Estimated by a model fitted to DFT

compound, space group, system, functional, remark, result
HfO2, -, "interstitial N atoms with charge -1, monoclinic", estimated r2SCAN, -, migration barrier 1.91 eV
3C-SiC, -, Ag replacing a Si atom next to a P atom occupying a Si site, ML-HSE06, shallow levels aren't counted, thermodynamic -1/-2 level above the valence band 1.71 eV
diamond cubic Si, -, Cr_Si-In_Si complex, ML-predicted HSE06, -, "energy lowering upon pairing, Cr_Si(+2) + In_Si(-1) → Cr_Si–In_Si(+1) 1.41 eV"
ZrO2, P42/nmc, "Mg_Zr bound to a nearest-neighbour Zr vacancy [-6], tetragonal", ML-HSE06, -, energy barrier for diffusion (excluding formation) 2.48 eV
Al2O3, -, "Pt atom at an interstitial site, q = +1, corundum", ML-r2SCAN, -, migration barrier 1.81 eV